Estimated by a model fitted to DFT

Calculations on Pt_int carrying total charge 0 in MgO (rock-salt) with estimated HSE06 yield an energy barrier for diffusion (excluding formation) of 0.69 eV.
Calculations on substitutional S on the O sublattice paired with interstitial Cl in bixbyite Y2O3 with surrogate HSE06 (remark: shallow levels aren't counted) yield a (+1/0) level measured from the valence band maximum of 2.57 eV.
With ML-predicted HSE06, we obtain for the V_O defect with C substituting for O as its nearest neighbour in tetragonal rutile SnO2 (remark: shallow levels aren't counted) a (+1/0) level measured from the valence band maximum of 2.6 eV.
Calculations on the B_C-Cu_i pair in 4H-SiC with estimated HSE06 yield a fixed-charge binding energy (q = +1) of 0.86 eV.
Calculations on Br migration by the interstitial mechanism in SnO [P4/nmm] (tetragonal, charge -1) with ML-estimated r2SCAN yield a long-range migration barrier of 0.37 eV.
With ML-predicted HSE06, we obtain for the Be_In-Ca_Ga pair in crystalline InGaZnO4, with Ga and Zn ordered in rows a binding energy with the Fermi level at the valence band's top of 1.01 eV.
With surrogate HSE06, we obtain for a complex of La on the Al site and Se at an O site in α-Al2O3 [R-3c] an energy gain upon La_Al(0) + Se_O(+2) → La_Al–Se_O(+2) of 1.27 eV.
With surrogate HSE06, we obtain for a nearest-neighbor pair of a K_i interstitial and C replacing an O atom in monoclinic ZrO2 (remark: shallow levels aren't counted) a position of the +1/-1 level above the VBM of 2.76 eV.
With ML-HSE06, we obtain for a nearest-neighbor pair of Sn replacing a Hf atom and a B atom occupying a Hf site in monoclinic HfO2 [P21/c] an energy released by the reaction B_Hf(-1) + Sn_Hf(0) → B_Hf–Sn_Hf(-1) of 0.27 eV.
With ML-estimated HSE06, we obtain for a H_i interstitial beside interstitial Cu in diamond cubic Si [Fd-3m] a binding energy (positive if they attract) (Cu_i(+1) + H_i(-1) → Cu_i–H_i(0)) of 1.29 eV.
With ML-r2SCAN, we obtain for Y_int [+3] in CdTe (zinc-blende) a rate-limiting migration barrier of 1.19 eV.
With surrogate r2SCAN, we obtain for mobile interstitial W [+3] in GaP (zinc-blende) a migration barrier of 1.7 eV.
With estimated HSE06, we obtain for Sc on Hf's site next to interstitial Cr in HfZrO4 [Pc] (an ordered alloy) (remark: shallow levels aren't counted) a +2/+1 level relative to the VBM of 2.37 eV.
Calculations on the Mo vacancy and Nb at a site normally held by Mo side by side in bulk 2H-MoS2 with ML-HSE06 yield a binding energy of the complex formed via Nb_Mo(-1) + v_Mo(-2) → Nb_Mo–v_Mo(-3) of -0.64 eV.
Calculations on a Ge_B substitution next to a F_i interstitial in c-BN with ML-predicted HSE06 yield a binding energy associated with Ge_B(+1) + F_i(0) → Ge_B–F_i(+1) of 0.35 eV.
With ML-predicted r2SCAN, we obtain for Mn on interstitial sites [+2] in AlN (wurtzite) a hopping barrier for long-range diffusion of 1.8 eV.
With ML-predicted HSE06, we obtain for the Ca_Zn-Na_Zn complex in wurtzite ZnO an energy lowering upon pairing, Ca_Zn(0) + Na_Zn(-1) → Ca_Zn–Na_Zn(-1) of -0.07 eV.
With ML-predicted r2SCAN, we obtain for the +1 state of Au on interstitial sites in GaSb [F-43m] (zinc-blende) a rate-limiting migration barrier of 0.32 eV.
With ML-estimated r2SCAN, we obtain for the +3 state of O-site F with an adjacent O vacancy in anatase TiO2 an activation energy for migration of 1.31 eV.
With ML-estimated HSE06, we obtain for the nearest-neighbour configuration of an extra O atom between lattice sites and interstitial Li in α-quartz SiO2 (remark: shallow levels aren't counted) a ε(+1/0) measured down from the conduction band edge of 5.08 eV.
With estimated HSE06, we obtain for O on Te moving with a neighbouring V_Te [+2] in ZnTe [F-43m] (zinc-blende) a migration barrier of 1.53 eV.
Calculations on a complex of an empty O lattice site and Si occupying one Cu site at nearest-neighbour separation in Cu2O [Pn-3m] with estimated HSE06 (remark: shallow levels aren't counted) yield a charge transition level (+1/0) below the conduction band minimum of 0.69 eV.
With ML-predicted HSE06, we obtain for a nearest-neighbor pair of sulfur in place of one oxygen atom and a Cl_O substitution in cubic Sc2O3 [Ia-3] a binding energy of the complex formed via Cl_O(-1) + S_O(0) → Cl_O–S_O(-1) of 0.45 eV.
With ML-estimated HSE06, we obtain for an Y_Zn substitution next to the zinc vacancy in zinc-blende ZnS a charge-conserving binding energy for Y_Zn(+1) + v_Zn(0) → Y_Zn–v_Zn(+1) of 0.57 eV.
With ML-HSE06, we obtain for an extra, interstitial Cu atom beside Si substituting for Al in zinc-blende AlAs (remark: shallow levels aren't counted) a +2/0 thermodynamic level (from VBM) of 1.4 eV.
With surrogate HSE06, we obtain for a vanadium interstitial defect adjacent to O-site N in β-Ga2O3 [C2/m] (remark: shallow levels aren't counted) a charge-state transition level (+1/0) referenced to the VBM of 3.69 eV.
Calculations on vanadium in an interstitial position complexed with substitutional F in cubic diamond (carbon) with estimated HSE yield an E_bind (positive = bound) for F_C^2- + vanadium_i^0 ⇌ (F_C-vanadium_i)^2- of 6.04 eV.
With surrogate HSE06, we obtain for Na on Ga's site next to interstitial F in wurtzite GaN (remark: shallow levels aren't counted) a CBM-referenced depth of ε(+1/0) of 2.79 eV.
With surrogate HSE06, we obtain for the Re-on-W substitution adjacent to the V_W defect in 2H-WS2 [P63/mmc] a binding energy (positive if they attract) (Re_W(+1) + v_W(-1) → Re_W–v_W(0)) of 0.64 eV.
Calculations on substitutional O on the In site immediately neighbouring the Ba_In substitutional defect in bixbyite In2O3 with ML-HSE06 yield a binding energy of the +1 complex of 1.88 eV.
With estimated HSE06, we obtain for Ta substituting for Ga with Ge on the Ga sublattice as its nearest neighbour in zinc-blende GaAs [F-43m] (remark: shallow levels aren't counted) a (+3/+2) level measured from the valence band maximum of 0.32 eV.
Calculations on Hf on Si's site next to Zr on Si's site in β-Si3N4 with ML-HSE06 yield a binding energy (attraction positive) for Hf_Si(0) + Zr_Si(0) + h⁺ → Hf_Si–Zr_Si(+1) of 0.06 eV.